| crystal | symmetry | theory | estimated band-gap energy [eV] |
|---|---|---|---|
| Ag6Br8Mg | No. 194 | ML-DD-RSH-CAM | 3.76 |